Approximate values from a learned model for known or invented materials.

Compound & Space group & Case & Theory & Vacuum work function [eV] \\
\hline
Cu$_{3}$LaPd$_{2}$ (151) & No. 65 & - & ML-r2SCAN & 3.62 \\
GeLaPt (010) & No. 62 & - & ML-r2SCAN & 3.48 \\
Ca$_{3}$Cu$_{2}$Ni$_{2}$P$_{4}$ (10$\bar{1}$0) & No. 164 & - & ML-PBEsol & 3.53 \\
VW2B & Pmmn & (111) surface & ML-r2SCAN & 4.72 \\
La3Y4 & I4/mmm & (101) surface & ML-r2SCAN & 3.03 \\
cementite-type CNi$_{3}$ (001) & - & - & ML-r2SCAN & 4.87 \\
Ni$_{3}$ZnZr$_{3}$ (131) & No. 63 & - & ML-r2SCAN & 3.97 \\
Pt$_{2}$SbSr$_{2}$ (001) & No. 71 & - & ML-r2SCAN+rVV10 & 1.83 \\
GaO$_{4}$Sr$_{5}$ (001) & No. 87 & - & ML-r2SCAN & 2.30 \\
Rb3O & P63/mcm & (10-11) surface & ML-r2SCAN & 1.96 \\
AgCaSe$_{2}$ (103) & No. 123 & - & ML-r2SCAN+rVV10 & 4.72 \\
Ag7Sn & P-6m2 & (20-21) surface & ML-r2SCAN & 4.34 \\
Zr9C2Se4 & P-3c1 & (0001) surface & ML-PBEsol & 4.17 \\
Ag$_{3}$S$_{4}$Ti (110) & No. 121 & - & ML-r2SCAN & 6.10 \\
OSc$_{2}$Zr (010) & No. 65 & - & ML-r2SCAN & 3.38 \\
Fe$_{3}$Ga$_{4}$Rh (105) & No. 139 & - & ML-r2SCAN & 4.55 \\
Au$_{2}$Cr$_{3}$Ti (101) & No. 123 & - & ML-r2SCAN & 3.92 \\
SCr2SiB4 & Pmmm & (001) surface & ML-r2SCAN & 5.15 \\
AuIr (11$\bar{2}$0) & No. 194 & - & ML-r2SCAN & 5.32 \\
Ag$_{9}$In$_{3}$Pt$_{17}$Y$_{3}$ (010) & No. 63 & - & ML-r2SCAN & 4.57 \\
La7Pt2Au2 & Imm2 & (010) surface & ML-r2SCAN & 2.75 \\
Cr$_{2}$Te$_{3}$ (100) & No. 62 & - & ML-r2SCAN & 5.07 \\
Ge$_{32}$Sc$_{15}$Sn (110) & No. 8 & - & ML-r2SCAN & 4.21 \\
Bi$_{3}$Pd (211) & No. 225 & - & ML-r2SCAN & 4.17 \\